According to ML-DFT (r2SCAN), HfOTe (space group P4/nmm, #129) has an atomic volume of 20 A^3/atom.